Estimates for ideal, clean interfaces

{"compound": "ZrGe₂(010) on a rhombohedral LaAlO₃(0001) substrate", "method": "ML-predicted r2SCAN+rVV10", "remark": "this method failed a lab check: work of separation", "work of separation [J/m²]": 1.07}
{"compound": "Pt(111) on an YGe₃(021) substrate", "method": "ML-predicted r2SCAN+rVV10", "work of separation [J/m²]": 3.67}
{"compound": "NbIr₃(111) on a Ba₃As₂O₈(0001) substrate", "method": "ML-predicted r2SCAN+rVV10", "remark": "this method failed a lab check: work of separation", "work of separation [J/m²]": 0.96}
{"compound": "TiSi₂(010) [Cmcm] on a K₂MgH₄(001) substrate", "method": "ML-predicted r2SCAN+rVV10", "remark": "this method failed a lab check: work of separation", "work of separation [J/m²]": 0.63}
{"compound": "AlB₂(10-12) on a 1T'-MoTe₂(001) substrate", "method": "ML-predicted r2SCAN+rVV10", "work of separation [J/m²]": 0.74}
{"compound": "Ti₃Ge(101) on a CdP₂(110) substrate", "method": "ML-predicted r2SCAN+rVV10", "remark": "this method failed a lab check: work of separation", "work of separation [J/m²]": 2.55}
{"compound": "V₂AlC(0001) on a LaMg₃(111) substrate", "method": "ML-predicted r2SCAN+rVV10", "work of separation [J/m²]": 2.88}
{"compound": "Fm-3m Ir(111) on Pnma TlAgTe(100)", "method": "ML-predicted r2SCAN+rVV10", "remark": "this method failed a lab check: work of separation", "work of separation [J/m²]": 1.7}
{"compound": "KDyS₂(0001) on an InVO₄(010) substrate", "method": "ML-predicted r2SCAN+rVV10", "work of separation [J/m²]": 0.65}
{"compound": "ZrC(110) covered by Ga(010)", "method": "ML-predicted r2SCAN+rVV10", "remark": "this method has passed no lab check, and failed one on pairs that react", "work of separation [J/m²]": 3.39}
{"compound": "Mo-terminated MoB₂(0001) covered by Pt(111)", "method": "ML-predicted r2SCAN+rVV10", "remark": "this method has passed no lab check, and failed one on pairs that react", "work of separation [J/m²]": 4.96}
{"compound": "LaCuO₃(11-20) on an AlB₂(0001) substrate", "method": "ML-predicted r2SCAN+rVV10", "work of separation [J/m²]": 5.49}
{"compound": "YGa₂(10-11) on a Sn₂S₃(001) substrate", "method": "ML-predicted r2SCAN+rVV10", "remark": "this method failed a lab check: work of separation", "work of separation [J/m²]": 1.18}
{"compound": "Cu₃Sn(100) on a Ta₂N(0001) substrate", "method": "ML-predicted r2SCAN+rVV10", "work of separation [J/m²]": 3.72}
{"compound": "LaRu₂(111) on a MgB₂(0001) substrate", "method": "ML-predicted r2SCAN+rVV10", "work of separation [J/m²]": 4.55}
{"compound": "BaHCl(001) on a PbF₄(001) substrate", "method": "ML-predicted r2SCAN+rVV10", "work of separation [J/m²]": 0.86}
{"compound": "CaGeN₂(110) on a rhombohedral InSe(0001) substrate", "method": "ML-predicted r2SCAN+rVV10", "work of separation [J/m²]": 0.39}
{"compound": "ZrSiSe(001) on a Cu₃VSe₄(100) substrate", "method": "ML-predicted r2SCAN+rVV10", "remark": "this method failed a lab check: work of separation", "work of separation [J/m²]": 0.52}
{"compound": "Ti₆Ge₅(110) on a Ni₃C(01-12) substrate", "method": "ML-predicted r2SCAN+rVV10", "work of separation [J/m²]": 4.27}
{"compound": "YPd₃(110) on a BaSnO₃(110) substrate", "method": "ML-predicted r2SCAN+rVV10", "remark": "this method failed a lab check: work of separation", "work of separation [J/m²]": 2.28}
{"compound": "P6/mmm ZrB2(0001) on P63mc GaN(11-20)", "method": "ML-predicted r2SCAN+rVV10", "remark": "this method failed a lab check: work of separation", "work of separation [J/m²]": 3.46}
{"compound": "RuAl(111) on a Dy(10-10) substrate", "method": "ML-predicted r2SCAN+rVV10", "work of separation [J/m²]": 4.13}
{"compound": "InGaO₃(11-20) on an InGaAs₂(001) [zincblende (100)] substrate", "method": "ML-predicted r2SCAN+rVV10", "work of separation [J/m²]": 1.35}
{"compound": "YCo₅(0001) on a Mo₅Ge₃(110) substrate", "method": "ML-predicted r2SCAN+rVV10", "work of separation [J/m²]": 4.09}
{"compound": "PdGe(011) on a CoAl(100) substrate", "method": "ML-predicted r2SCAN+rVV10", "work of separation [J/m²]": 3.84}
{"compound": "Pm-3m LuMg(111) on Fm-3m Xe(100)", "method": "ML-predicted r2SCAN+rVV10", "remark": "this method failed a lab check: work of separation", "work of separation [J/m²]": 0.19}
{"compound": "N-terminated Ta₂N(0001) covered by Pt₃Sn(111)", "method": "ML-predicted r2SCAN+rVV10", "remark": "this method has passed no lab check, and failed one on pairs that react", "work of separation [J/m²]": 2.32}
{"compound": "Sr₂NI(0001) on a Tl₂PtCl₆(111) substrate", "method": "ML-predicted r2SCAN+rVV10", "work of separation [J/m²]": 0.18}
{"compound": "polar orthorhombic hafnia-structured ZrO₂(110) covered by Rh(111)", "method": "ML-predicted r2SCAN+rVV10", "remark": "this method failed a lab check: a work of adhesion's change between two substrates", "work of separation [J/m²]": 1.81}
{"compound": "WSi₂(110) covered by Pd(001)", "method": "ML-predicted r2SCAN+rVV10", "remark": "this method has passed no lab check, and failed one on pairs that react", "work of separation [J/m²]": 4.37}
{"compound": "Mo₂C(111) on a RbO(011) substrate", "method": "ML-predicted r2SCAN+rVV10", "remark": "this method failed a lab check: work of separation", "work of separation [J/m²]": 0.99}
{"compound": "Pb(100) on a CaSO₄(010) substrate", "method": "ML-predicted r2SCAN+rVV10", "remark": "this method failed a lab check: work of separation", "work of separation [J/m²]": 0.27}